Values estimated by a neural network for possibly hypothetical materials (not first-principles results)

ML-r2SCAN+rVV10 predicts that AgNi(CN)$_{4}$ in C2, No. 5 has an electron effective mass m* of 6.9 m0. ML-r²SCAN predicts that a neutral vacant S site in Al$_{4}$SiS$_{4}$ in F$\bar{4}$3m, No. 216 (S-rich) has an energy of formation of 3.83 eV. ML-r2SCAN+rVV10 gives Al$_{2}$Sn$_{7}$Ge$_{7}$Se$_{10}$S$_{7}$ in Cc, No. 9 a formation energy from the elements of -0.45 eV/atom. ML-r2SCAN with HSE06 band edges gives the diamond(110)–V$_{3}$Pd interface (remark: this method failed a lab check) a Schottky barrier to the conduction band of 4.21 eV. ML-r²SCAN predicts that the a-SiO$_{2}$/a-HfO$_{2}$ heterostructure with a ternary oxide interlayer of 75 cation% Zr and 25 cation% Sr (remark: a learned potential made the glass; this method failed a lab check; the HfO2 is largely crystalline) has a shift in threshold voltage of -0.417 V. ML-r²SCAN gives Cr$_{2}$ZrCo$_{2}$ in Immm, No. 71 a K$_{0}$ of 126 GPa. ML-r²SCAN gives Th$_{3}$Pd$_{4}$Sn$_{4}$ in Immm, No. 71 a formation energy from the elements of -0.82 eV/atom. ML-HSE06 + SOC predicts that the interface of GaSb with InAs$_{1-x}$P$_{x}$ (x = 0.5625), pseudomorphic on InP(001) (remark: this method failed a lab check) has a conduction band offset ΔE$_{c}$ (positive if lower in GaSb) of -0.75 eV. ML-r2SCAN with HSE06 band edges gives the Ga$_{2}$AsP(001)–NbCr$_{2}$ interface (remark: this method failed a lab check) a Schottky barrier to the conduction band of 0.97 eV. ML-r2SCAN+rVV10 with HSE06 band edges gives the rock salt-type KCl(001)/Ir(001) interface a Schottky barrier to the conduction band of 3.19 eV. ML-r²SCAN predicts that a stack with Ag oxide between amorphous SiO$_{2}$ and amorphous HfO$_{2}$ (remark: a learned potential made the glass; this method failed a lab check; the HfO2 is largely crystalline) has a shift in threshold voltage of -0.945 V. ML-r2SCAN with HSE06 band edges gives F on O's site in RbIO4 in I41/a (remark: further charges may be stable) an E(+/0) - E$_{VBM}$ of 2.42 eV. ML-r2SCAN+rVV10 gives the anti-anatase-type Mo$_{2}$N(001)/Cu(111) interface (remark: this method failed a lab check) a work of separation of 3.02 J/m^2. an ML model of a dielectric-dependent hybrid + SOC predicts that the interface of La$_{x}$Y$_{1-x}$ScO$_{3}$ (x = 0.5) with KTa$_{x}$Sb$_{1-x}$O$_{3}$ (x = 0.25), pseudomorphic on KTaO$_{3}$(001) (remark: this method failed a lab check) has a conduction band offset ΔE$_{c}$ (positive if lower in La$_{0.5}$Y$_{0.5}$ScO$_{3}$) of -3.80 eV. an ML model of a dielectric-dependent hybrid + SOC predicts that SrHfO3/LaGa0.25Sc0.75O3 on SrSn0.25Ti0.75O3(001) (remark: this method failed a lab check) has a conduction band offset ΔE$_{c}$ (positive if lower in SrHfO$_{3}$) of 0.57 eV. ML-r²SCAN predicts that Lu$_{4}$SiAsSe$_{2}$ in I$\bar{4}$m2, No. 119 has a formation energy from the elements of -1.64 eV/atom. ML-r²SCAN gives the GaSb(001)–MgCu$_{2}$ interface an interface energy per unit area of 0.55 J/m^2. ML-r2SCAN+U and HSE06 gives WP$_{2}$O$_{7}$ in P2$_{1}$, No. 4 a static dielectric constant of 7.0. an ML model of a learned potential gives a-Si$_{0.41}$Al$_{0.36}$Mg$_{0.19}$Ti$_{0.04}$O$_{1.63}$ a ρ of 2.57 g/cm^3. ML-r²SCAN predicts that a (001) slab of ScPdAl$_{2}$ in Cmcm, No. 63 has an adsorption energy of CH$_{3}$ calculated with the r²SCAN functional of -0.05 eV. ML-r²SCAN predicts that a dilute Cu dopant in omega-phase Ti has a heat of solution ΔH$_{sol}$ from the pure element of 0.43 eV. ML-r2SCAN+rVV10 predicts that double-layer ZrI (remark: this method failed a lab check) has a work of separation of 0.292 J/m^2. ML-r²SCAN gives Sc$_{18}$Al$_{9}$TlAg$_{2}$ in P2$_{1}$/m, No. 11 an estimated band gap of 0.00 eV. ML-r²SCAN gives Na$_{7}$O$_{2}$(PO$_{4}$) in P2$_{1}$, No. 4 a G of 24.5 GPa. ML-HSE predicts that a-Mg$_{0.15}$Se$_{0.63}$S$_{0.22}$ (remark: a learned potential made the glass) has an estimated E$_{gap}$ (excl. tail states) of 2.27 eV. ML-HSE gives an O-on-Cl antisite in ZnTaO$_{3}$Cl in P$\bar{1}$, No. 2 (remark: further charges may be stable) an E(0/−) - E$_{VBM}$ of 1.75 eV. ML-r²SCAN predicts that Ti-doped BaO glass (16 cation % Ti) (remark: a learned potential made the glass) has a DC dielectric constant of 17.1. ML-r2SCAN+rVV10 gives the (110) surface of La3InS6 in Cmc21 an ionisation energy of 5.42 eV. ML-r2SCAN+rVV10 with HSE06 band edges predicts that the Ca-terminated orthorhombic perovskite-type CaZrO$_{3}$(010)/TiAl(101) interface has a Schottky barrier to the conduction band of 1.00 eV. ML-r2SCAN with HSE06 band edges gives Fe on Rh's site in CoRh2O4 in Pnma (remark: further charges may be stable) an E(+/0) - E$_{VBM}$ of 0.67 eV. ML-r²SCAN gives paired Sn-on-Si and Si-on-Sn antisites in ordered ZnSn$_{0.5}$Si$_{0.5}$As$_{2}$ in I$\bar{4}$, No. 82 (charge: 0) a ΔE for site exchange of a nearby atom pair of 0.04 eV. ML-r2SCAN+rVV10 gives a-Ti$_{0.77}$Ba$_{0.23}$O$_{1.77}$ (remark: a learned potential made the glass) a modulus of elasticity of 89 GPa.